Rough figures, taken from calculations and perturbed at random.

The approximate HSE06 value of the ε(+/-) − Ev for the Al(Si)–La(Zr) pair in zircon-type ZrSiO₄ (remark: the host may rearrange around Al_Si–La_Zr(+1)) is 0.71 eV.
The table lists the approximate r2SCAN segregation energy from bulk In₀.₅Ga₀.₅As for the C-for-As or C-for-P substitution at the heterointerface of In₀.₅Ga₀.₅As on (001)-oriented InP (0.72×10¹⁴/cm²) as 0.1 eV.
The short answer is that the approximate r2SCAN association energy (B(Ga)⁰ + O(N)⁺ -> (B(Ga)–O(N))⁺, energy released on pairing) for the B(Ga)–O(N) pair in wurtzite gallium nitride is about -0.04 eV.
The table lists the approximate r2SCAN+rVV10 with HSE06 band edges band offset CBM(InOBr) − CBM(InSe) for an InOBr/InSe heterobilayer as -0.55 eV.
The short answer is that the approximate HSE06 ε(0/-) − Ev for Si on Ge's site next to a vacancy of Ge in diamond-cubic Ge (Fd-3m) is 0.75 eV.
